β-Ga0.5Al1.5O3/β-Ga1.25Al0.75O3 heterostructure on β-AlGaO3(010)
functional: an ML model of a dielectric-dependent hybrid with spin–orbit coupling
remark: this method failed a lab check
electron barrier from the first layer into the second: -0.7 eV

C [P6_3/mmc], dilute Sb impurity
functional: ML-r2SCAN+rVV10
heat of solution from its element: 7.3 eV

(11-20) Ti6ZnInGa11Fe surface [P3m1]
functional: ML-DFT-r2SCAN
surface energy: 1.3 J/m²

Dy2B4O9 [P-1]
functional: ML-r2SCAN+rVV10
remark: without LO-TO splitting
highest zone-center phonon: 1348 cm⁻¹

In0.5625Al0.4375P/In0.25Al0.75As on In0.625Al0.375As(001)
functional: ML-HSE06 with spin–orbit coupling
remark: this method failed a lab check
electron barrier from the first layer into the second: 0.1 eV

Cu2CdSnSe3S [Cm], H interstitial
functional: an ML model of the study of a defect (r2SCAN, against HSE06's band edges)
remark: further charges may be stable
defect's formation energy in mid-gap, under the growth that favours it: 1.3 eV

Co (10-10)/phosphorene monolayer junction
functional: ML-r2SCAN+rVV10
unrelaxed work of separation: 3.8 J/m²

ordered Mg1.5Cd1.5Ge4Te6P7 [P1]
functional: ML-DFT-r2SCAN
static dielectric constant: 14